# Predictions of a model fitted to DFT

Cu(100)/single-layer SnO
functional: ML-r2SCAN+rVV10
ideal work of separation (unrelaxed): 1.24 J m-2

In₀.₃₁₂₅Ga₀.₆₈₇₅As₀.₁₂₅Sb₀.₈₇₅/In₀.₈₁₂₅Ga₀.₁₈₇₅As₀.₄₃₇₅Sb₀.₅₆₂₅ heterojunction (substrate: InAs(001))
functional: ML-HSE06 + SOC
remark: this method failed a lab check
band offset CBM(In₀.₈₁₂₅Ga₀.₁₈₇₅As₀.₄₃₇₅Sb₀.₅₆₂₅) − CBM(In₀.₃₁₂₅Ga₀.₆₈₇₅As₀.₁₂₅Sb₀.₈₇₅): -0.34 eV

Y₆N₂I₇ [C2/m]
functional: ML-r2SCAN+rVV10
formation energy from the elements: -1.57 eV atom⁻¹

Sc₂BiTe (scandium bismuth telluride) [P6̄m2]
functional: ML-r2SCAN+rVV10
modulus of rigidity: 40.0 GPa

trigonal Tm₂O₂S(011̄1) grown on mullite-type Bi₂Al₄O₉(010)
functional: ML-r2SCAN+rVV10 with HSE06 band edges
remark: 4f levels left out
band offset VBM(Tm₂O₂S) − VBM(Bi₂Al₄O₉): 0.99 eV

Pt(001) on NbC(001) (rock salt structure)
functional: ML-r2SCAN+rVV10
remark: this method failed a lab check
W_sep: 3.49 J m-2

amorphous Ge23Al11Se34Te32
functional: ML-r2SCAN+D3
remark: a learned potential made the glass
formation energy per atom: -0.20 eV atom⁻¹

HgBeSi2N4 [I-4]
functional: ML-r²SCAN
modulus of rigidity: 115 GPa

MnAl₄Ga₉Ni₆Ag₆ [Pmn2₁]
functional: ML-r²SCAN
plasma frequency: 4.11 eV

La₂MnNiS₂O₄ [C2/m]
functional: ML-r2SCAN+U
m_h: 1.17 m_e

cubic MgSe(100) contacted by cubic RuAl(110)
functional: ML-r2SCAN+rVV10 with HSE06 band edges
remark: this method failed a lab check
n-type barrier height: 0.37 eV

Cs3IF2 [Immm]
functional: ML-r2SCAN+U
remark: without LO-TO splitting
highest phonon wavenumber at q = 0 (without LO–TO splitting): 217 1/cm

K2UO2F4 [C2/m]
functional: ML-r²SCAN
high-frequency dielectric constant: 2.36

rhombohedral Bi₂Te₂Se(0001) grown on trigonal Tm₂O₂S(0001)
functional: ML-r2SCAN+rVV10 with HSE06 band edges
remark: 4f levels left out
band offset VBM(Bi₂Te₂Se) − VBM(Tm₂O₂S): 0.44 eV

NaSn4(PO4)3 [R3c]
functional: ML-r²SCAN
bulk modulus B: 19.2 GPa

LiCr₂As₂S₄ [P3m1]
functional: ML-r²SCAN
estimated energy gap: 0.00 eV

CaYN (calcium yttrium nitride) [F4̄3m], (1 0 0) slab
functional: ML-r2SCAN+rVV10
vacuum work function: 2.72 eV

RbNiMo2O8 [P-3m1]
functional: ML-r2SCAN+U
average electron effective mass: 6.7 m_e

V3Cu2Ni2PRh4 [P4/mmm], (102) surface
functional: ML-RPBE
RPBE-calculated chlorine adsorption energy ΔE_Cl*: -1.69 eV

Ti4Ni3Pd9 [Amm2], neutral Ni vacancy, Ni-rich
functional: ML-r²SCAN
E_form: 1.61 eV

CaGa2Se4 [I-4], (100) surface, from the bulk band edges
functional: ML-r²SCAN
ionization energy: 6.69 eV

β-Ga₀.₅Al₁.₅O₃/β-Al₀.₇₅In₀.₅Ga₀.₇₅O₃ heterojunction (substrate: β-Al₀.₅Ga₁.₅O₃(2̄01))
functional: an ML model of a dielectric-dependent hybrid + SOC
remark: this method failed a lab check
band offset VBM(β-Al₁.₅Ga₀.₅O₃) − VBM(β-Al₀.₇₅In₀.₅Ga₀.₇₅O₃): -0.71 eV

amorphous Sn46Ta45Ge9 oxide
functional: ML-r²SCAN
remark: a learned potential made the glass
DC dielectric constant: 15.2

double perovskite Cs₂NaInF₆(1 0 0) surface
functional: ML-r²SCAN
surface energy σ: 0.40 J m-2

NiMoN₂ (nickel molybdenum nitride) [P6₃/mmc]
functional: ML-r2SCAN+D4
bulk modulus B: 301 GPa

SiTaOx glass (Si:Ta = 51:49)
functional: ML-r2SCAN+rVV10
remark: a learned potential made the glass
formation energy per atom: -2.98 eV atom⁻¹

B-Si-Y-O-N glass (cation ratio B:Si:Y = 54:23:23, N/(N+O) = 0.2)
functional: ML-r²SCAN
remark: a learned potential made the glass
DC dielectric constant: 7.9

Pd₅As₃ (palladium arsenide) [P6̄2m]
functional: ML-PBEsol
electrical resistivity at 300 K: 66 micro-ohm cm

TaBiTiZnOx glass (Ta:Bi:Ti:Zn = 70:17:10:3)
functional: ML-r2SCAN+rVV10
remark: a learned potential made the glass
formation energy per atom: -2.83 eV atom⁻¹

Al-Zn-Rh compound AlZn₆Rh₄ [P6̄m2]
functional: ML-r²SCAN
formation energy from the elements: -0.39 eV atom⁻¹

SrY2O4 [Cmcm], Pr on Sr's site
functional: ML-r2SCAN with HSE06 band edges
remark: further charges may be stable; 4f levels left out
transition level ε(1+/0) measured from the VBM: 4.59 eV

ScNi₂ contact on Cd₂SeTe(110)
functional: ML-r2SCAN with HSE06 band edges
remark: this method failed a lab check
n-type barrier height: -0.34 eV